Machine-learning estimates, not calculations

rhombohedral perovskite AlLaO3, Co-B pair (Co_i–B_Al); estimated HSE06 hybrid DFT; pairing energy (energy cost of separating the pair) for (B_Al–Co_i)²⁺ from B_Al⁰ + Co_i²⁺ 0.84 eV
diamond cubic Si (Fd-3m), Zn on Si's site next to interstitial vanadium (V, which isn't a vacancy); ML-estimated HSE06 hybrid DFT; pairing energy (energy cost of separating the pair) for neutral pair from neutral constituents 2.62 eV
2H-MoS2 (P63/mmc), Se on S's site next to interstitial Be; surrogate HSE06 hybrid DFT; pairing energy (energy cost of separating the pair) for (Se_S–Be_i)²⁺ from Se_S⁰ + Be_i²⁺ -0.05 eV
beta-Ga2O3 (C2/m), Fe on Ga's site next to Fe on Ga's site; surrogate HSE06 hybrid DFT; pairing energy (energy cost of separating the pair) for Fermi level at the host's own trapped hole's level -0.28 eV
zinc-blende Si0.5Ge0.5 (F-43m, no. 216), Ga-Ba pair (GaSi–BaSi), alloy in an ordered configuration; estimated HSE06 hybrid DFT; pairing energy (energy cost of separating the pair) for neutral pair from neutral constituents 0.34 eV
ZrSiO4 (I41/amd), Ga on Si's site next to Te on O's site; surrogate HSE06 hybrid DFT (remark: shallow levels aren't counted); charge-state transition level (3+/5+) referenced to the VBM 0.44 eV
α-Al2O3 (R-3c), C on O's site next to Se on O's site; surrogate HSE06 hybrid DFT; pairing energy (energy cost of separating the pair) for Fermi level at the conduction band minimum 0.75 eV
2H-WSe2, vacancy-K pair (VW–KW); estimated HSE06 hybrid DFT (remark: shallow levels aren't counted); acceptor ionization energy (-/0) 0.44 eV